Q: What does ML-r2SCAN+rVV10 and r2SCAN give for MgAl2S2Se2 (space group C2)?
A: The largest clamped film e31f is 0.279 C/m².

Q: What does ML-PBEsol+U give for barium zinc fluoride (BaZnF4) (space group Cmc21)?
A: The largest clamped film e31f is 0.77 C/m².

Task: estimate the ML-DFT-r2SCAN result for Cd7P10 (space group Fdd2).
Answer: largest clamped film e31f 0.223 C/m²

Q: What does ML-r2SCAN+rVV10 and r2SCAN give for CaCu2SiSe2S2 (space group C2)?
A: The largest clamped film e31f is 1.19 C/m².

Q: What does ML-DFT-r2SCAN give for RbMg(GeO3)F (space group P-62m)?
A: The largest clamped film e31f is 0.057 C/m².

Q: What does ML-r2SCAN+rVV10 and r2SCAN give for Mg2InSbTe2 (space group P63mc)?
A: The largest clamped film e31f is 0.114 C/m².

Q: What does ML-DFT-r2SCAN give for LaMg2TaN4 (space group Pmn21)?
A: The largest clamped film e31f is 1.15 C/m².

Q: What does ML-DFT-r2SCAN give for Hf2Pt2GaSb (space group I-42d)?
A: The largest clamped film e31f is 0.214 C/m².

Task: estimate the ML-DFT-r2SCAN result for Zn3Sc2O6 (space group R3m).
Answer: largest clamped film e31f 0.185 C/m²

Task: estimate the ML-r2SCAN+rVV10 and r2SCAN result for Ga12SiSe9S11 (space group Pmc21).
Answer: largest clamped film e31f 0.142 C/m²

Task: estimate the ML-DFT-r2SCAN result for BaSr2MgBe2Se6 (space group Pmn21).
Answer: largest clamped film e31f 0.245 C/m²

Q: What does ML-DFT-r2SCAN give for Sr24ZrGe7O40 (space group Imm2)?
A: The largest clamped film e31f is 0.56 C/m².

Task: estimate the ML-DFT-r2SCAN result for K2CaP4O12 (space group I-4).
Answer: largest clamped film e31f 0.301 C/m²

Task: estimate the ML-r2SCAN+rVV10 and r2SCAN result for K16Si8TeSe7S16 (space group Cm).
Answer: largest clamped film e31f 0.184 C/m²

Task: estimate the ML-DFT-r2SCAN result for As2PbSiS4 (space group Pc).
Answer: largest clamped film e31f 0.67 C/m²

Task: estimate the ML-r2SCAN and PBEsol+U result for Li2BiAsS4 (space group P21).
Answer: largest clamped film e31f 0.56 C/m²

Task: estimate the ML-r2SCAN+rVV10 and r2SCAN result for HgBe (space group Cmc21).
Answer: largest clamped film e31f 0.39 C/m²

Q: What does ML-DFT-r2SCAN give for Li2InAlS4 (space group I-42m)?
A: The largest clamped film e31f is 0.291 C/m².

Task: estimate the ML-DFT-r2SCAN result for Mg4B6O12S (space group I-43m).
Answer: largest clamped film e31f 0.42 C/m²

Q: What does ML-r2SCAN and HSE06 give for Lu2Ni2O5 (space group Pna21)?
A: The largest clamped film e31f is 0.131 C/m².

Task: estimate the ML-PBEsol+U result for SRO327 (Sr3Ru2O7) (space group Cmc21).
Answer: largest clamped film e31f 0.44 C/m²

Q: What does ML-r2SCAN+rVV10 and r2SCAN give for BaSb2Se3S3 (space group R3)?
A: The largest clamped film e31f is 0.54 C/m².

Task: estimate the ML-DFT-r2SCAN result for Ag2Tl2GeS6 (space group Cc).
Answer: largest clamped film e31f 0.48 C/m²

Q: What does ML-r2SCAN+rVV10 and r2SCAN give for Sb3NS6 (space group Pmc21)?
A: The largest clamped film e31f is 0.52 C/m².